Values estimated by a neural network for possibly hypothetical materials (not first-principles results).

When Sr4TiO6 [R-3c] is calculated with ML-DFT (r2SCAN), the high-frequency relative permittivity is 4.03.

We ran ML-DFT (r2SCAN) on NiZnO₂ [P4/mmm] and found that its r2SCAN high-frequency relative permittivity is 5.44.

We ran ML-hybrid DFT (HSE06) on Zn₇Be₈NiS₁₆ [P1] and found that its high-frequency relative permittivity is 5.25.

We ran ML-DFT (r2SCAN) on BeSiB2P4 [I-4] and found that its r2SCAN high-frequency relative permittivity is 9.1.

When YGe₂PAu₂Se₉ [R3m] is calculated with ML-DFT (r2SCAN), the r2SCAN high-frequency relative permittivity is 9.3.

We ran ML-r2SCAN and r2SCAN+rVV10 on C₁₆H₂₀Cl₂CuN₈O₆ [P1̄] and found that its high-frequency relative permittivity is 2.95.

When BaAc₂Y₂HgS₈ [Cc] is calculated with ML-hybrid DFT (HSE06), the high-frequency relative permittivity is 5.85.

We ran ML-DFT (r2SCAN) on Ca2Al2GeO7 [P21] and found that its high-frequency relative permittivity is 2.92.

When FeSbO₄ [P2₁/c] is calculated with ML-r2SCAN+U and HSE06, the high-frequency relative permittivity is 4.66.

We ran ML-hybrid DFT (HSE06) on Cs₁₀V₃Ag₂Br₁₅F [P2₁/c] and found that its high-frequency relative permittivity is 2.96.

We ran ML-HSE06, on the structure from r2SCAN+U on Ca4MoWIn2O12 [P-1] and found that its high-frequency relative permittivity is 4.32.

When Cs₂Sc(HPO₃)₂Br [P3̄m1] is calculated with ML-HSE06, on the structure from r2SCAN, the ε_∞ (HSE06) is 2.60.

When Mg₄MnSe₅ [I4̄] is calculated with ML-hybrid DFT (HSE06), the high-frequency relative permittivity is 4.40.

When Ba5Zn2(AlO3)4F2 [C2/c] is calculated with ML-hybrid DFT (HSE06), the high-frequency relative permittivity is 2.98.

We ran ML-hybrid DFT (HSE06) on Li2SnTeO6 [Pnn2] and found that its high-frequency relative permittivity is 3.38.

We ran ML-DFT (r2SCAN) on CuInZrSe3 [Cmcm] and found that its high-frequency relative permittivity is 13.8.